ML-r²SCAN gives monoclinic Sn3Ni3FeAs(101) surface in Pm, No. 6 an E_surf of 1.11 J m⁻². ML-r²SCAN gives orthorhombic Fr2AuAgO4 in Pba2, No. 32 (remark: without LO-TO splitting) a highest Γ-point phonon frequency of 668 cm⁻¹. ML-r²SCAN with HSE06 band edges gives Al on Si's site in Cd2SnSiP4 in I-4 (in the growth that favours it most) (remark: further charges may be stable) a formation energy ΔEf with the Fermi level at the center of the bandgap of 0.18 eV. ML-HSE06 gives tetragonal ZrBi2O5 in P4mm, No. 99 an estimated bandgap energy of 2.18 eV.